Surrogate-model predictions

Crystal & Theory & Remark & Result \\
\hline
Pa-3 PdSb2(100) on Pm-3m SrTl(100) & surrogate r2SCAN+rVV10 & - & work of separation (WoS) 1.64 J m-2 \\
cubic YP(100) on a tetragonal InGaP$_{2}$(001) [zincblende (100)] substrate & surrogate r2SCAN+rVV10 & this method failed a lab check: work of separation & work of separation (WoS) 1.25 J m-2 \\
Fm-3m CdO(100) on I41/a AgTcO4(001) & surrogate r2SCAN+rVV10 & - & work of separation (WoS) 0.55 J m-2 \\
Fm-3m Li3Sb(111) on Fm-3m Na2Se(111) & surrogate r2SCAN+rVV10 & - & work of separation (WoS) 0.67 J m-2 \\
trigonal Zr$_{5}$Te$_{6}$(10$\bar{1}$1) on a tetragonal Ba$_{2}$ZrO$_{4}$(001) substrate & surrogate r2SCAN+rVV10 & this method failed a lab check: work of separation & work of separation (WoS) 0.55 J m-2 \\
bcc Li(111) on a fcc Au(110) substrate & surrogate r2SCAN+rVV10 & - & work of separation (WoS) 3.09 J m-2 \\
trigonal Ti$_{3}$O(0001) on a cubic LaNi$_{2}$(111) substrate & surrogate r2SCAN+rVV10 & - & work of separation (WoS) 3.08 J m-2 \\
Pm-3n Mo3Ga(110) on Pm-3m ZrRh3(100) & surrogate r2SCAN+rVV10 & - & work of separation (WoS) 5.32 J m-2 \\
TaN(10$\bar{1}$1) [P$\bar{6}$2m] on a bcc Ta(111) substrate & surrogate r2SCAN+rVV10 & - & work of separation (WoS) 4.1 J m-2 \\
orthorhombic Bi$_{2}$SiO$_{5}$(100) on a scheelite-type CaZnF$_{4}$(001) substrate & surrogate r2SCAN+rVV10 & - & work of separation (WoS) 1.69 J m-2 \\
Fd-3m LaNi2(100) on I-42m Zr3GeO8(001) & surrogate r2SCAN+rVV10 & this method failed a lab check: work of separation & work of separation (WoS) 2.5 J m-2 \\
hexagonal Ti(0001) on a hexagonal BaAg$_{5}$(11$\bar{2}$1) substrate & surrogate r2SCAN+rVV10 & - & work of separation (WoS) 2.46 J m-2 \\
α2-Ti$_{3}$Al(20$\bar{2}$1) on an orthorhombic ScGe(111) substrate & surrogate r2SCAN+rVV10 & - & work of separation (WoS) 3.17 J m-2 \\
hexagonal AlB$_{2}$(10$\bar{1}$1) on a hexagonal Ti$_{5}$Si$_{3}$(10$\bar{1}$0) substrate & surrogate r2SCAN+rVV10 & - & work of separation (WoS) 3.74 J m-2 \\
marcasite-type NiSb$_{2}$(101) on a cubic CsPbCl$_{3}$(100) substrate & surrogate r2SCAN+rVV10 & this method failed a lab check: work of separation & work of separation (WoS) 0.38 J m-2 \\
antifluorite Rh$_{2}$P(110) on a cubic La$_{2}$O$_{3}$(110) substrate & surrogate r2SCAN+rVV10 & this method failed a lab check: work of separation & work of separation (WoS) 1.54 J m-2 \\
fcc Cu(111) on a B2 TbMg(100) substrate & surrogate r2SCAN+rVV10 & - & work of separation (WoS) 2.69 J m-2 \\
orthorhombic SrRuO$_{3}$(010) on a cubic Mo$_{3}$Ge(100) substrate & surrogate r2SCAN+rVV10 & - & work of separation (WoS) 3.81 J m-2 \\
cubic NbO(100) on a tetragonal NbTe$_{4}$(100) substrate & surrogate r2SCAN+rVV10 & - & work of separation (WoS) 2.21 J m-2 \\
Hf(0001) on PbF2(110) (fluorite structure) & surrogate r2SCAN+rVV10 & this method failed a lab check: a work of adhesion's change between two substrates & interfacial cleavage energy 2.53 J m-2 \\
rhombohedral Ca$_{2}$AsI(0001) on a hexagonal Al$_{5}$C$_{3}$N(0001) substrate & surrogate r2SCAN+rVV10 & - & work of separation (WoS) 0.22 J m-2 \\
Ag(001) on O-ended PdCoO2(0001) (delafossite structure) & surrogate r2SCAN+rVV10 & this method has passed no lab check, and failed one on pairs that react & interfacial cleavage energy 2.55 J m-2 \\
P-3m1 Sb2Te(0001) on Fm-3m PbS(111) & surrogate r2SCAN+rVV10 & this method failed a lab check: work of separation & work of separation (WoS) 0.33 J m-2 \\
bcc Nb(110) on a rhombohedral Al$_{2}$O$_{3}$(01$\bar{1}$2) substrate & surrogate r2SCAN+rVV10 & this method failed a lab check: work of separation & work of separation (WoS) 1.9 J m-2 \\